Estimates from a network trained on simulations (not calculations):

Compound	Space group	Method	Average volume per atom [Å3/atom]
ThGe7F32	No. 87	ML-optB86b-vdW	13.3
Sr2PdGa3Al4	No. 115	ML-r2SCAN meta-GGA	20.8
Sr5Bi6Ru2O20	No. 9	ML-r2SCAN meta-GGA	15.1
Cu12Be3Ge4	No. 220	ML-r2SCAN meta-GGA	12.0